# Predictions of a model fitted to DFT for known or invented materials

Mn3V2Mo3 [Immm] | ML-DFT-r2SCAN | lowest plasma frequency ωp: 2.7 eV
O₆Si₂Sn [C2/c] | ML-r2SCAN shifted to the HSE06 gap | RI at 589 nm: 1.7
Pt₃Si on Ga₂AsP (110) | ML-r2SCAN with HSE06 band edges (remark: this method failed a lab check) | Schottky barrier Φp: 0.7 eV
Ag₂Al₃MgNiZr₂ [Amm2] | ML-DFT-r2SCAN | interband ε2 at 1.5 eV: 28
CrPd₃ [Pm3̄m], V_Cr×, Cr-rich conditions | ML-DFT-r2SCAN | unrelaxed formation energy E_f: 1.8 eV
Ga₃Si₂Sr₂ [C2/m] | ML-DFT-r2SCAN | elastic modulus: 80 GPa
NiAl3Ga3Si2 [P-62m] | ML-DFT-r2SCAN | average volume per atom: 15 Å³/atom
a-Si₁₆.₅Y₁₅.₁Ge₄.₃O₆₄.₂ | ML-r2SCAN+rVV10 (remark: a learned potential made the glass) | mean cation coordination number: 5.1